Estimates, from a fitted model

compound | ML-estimated volume per atom [Å³]
CuH12Se2I4N2, 16.80
Na7Fe2Pd6N3O6, 13.87
AlTa0.92Ti0.08, 16.40
ScK6Cs3Se3Br24, 34.1
TaSn0.15Al2.85 [I4/mmm], 16.10
Cu20Cs3O13, 15.70
BaHBrO, 21.0
MnSrGeHO5, 11.66
HoSeBrO3, 19.13
CuTeBrCl, 26.4
KLaP2Se6, 27.1
AlH4C6Se2Cl4O, 17.72
Co3(AsO4)2 (cobalt arsenate), 11.90
GaLaN2, 14.50
Ag12Fe2Ca3O12, 14.37
PtMg2S4, 19.59
ZnDyCuTe3, 26.8
Fe3BaAs3O13, 13.49
RbK2AsO4 [Cmc21], 18.24
Co2V3Li3BaO12, 11.89
KTeAs4H12, 15.84
Rh2Ni6In3Fe3Bi4, 16.59
SrLaAgTe3, 32.1
EuNaO12P4, 12.72